About these data: all values are estimated by a machine-learned model of the named method and are neither calculated nor measured. Some random noise has been added.

The predicted interface segregation energy (lowest-energy interface site minus semiconductor bulk site) for an interface between Na and Si(001) containing the N_i defect (remark: an idealized interface), using estimated r2SCAN, is -1.9 eV.
Note on the complex formed when one B atom in an interstitial position joins the dopant-decorated vacancy N4V in Si (Fd-3m): incremental binding energy (separate cluster and interstitial minus the combined complex, all neutral) with estimated HSE06 is 3.5 eV.
According to estimated r2SCAN+rVV10, the interfacial work of separation for an interface holding a sheet density of 7.8e14 B atoms per cm² between Bi(0001) and MgB-ended MgB2(10-14) (aluminium diboride structure) (remark: this method has passed no lab check, and failed one on pairs that react) equals 0.3 J/m2.
Note on β-Ga2O3 containing the Li_Ga substitutional defect and Pt on the Ga sublattice as nearest neighbours (remark: all defects neutral): pair binding energy with estimated HSE06 is about 1.5 eV.
Estimated pair binding energy (neutral charge states, negative if unbound) for a pair of adjacent defects in α-Al2O3 comprising a single Ti interstitial and interstitial B (estimated HSE06): about 2.2 eV.
